Estimates for ideal, clean interfaces

Task: estimate the ML-r2SCAN+rVV10 result for P-3m1 HfTe2(0001) on Fm-3m Ni(100).
Answer: work of separation 1.5 J/m2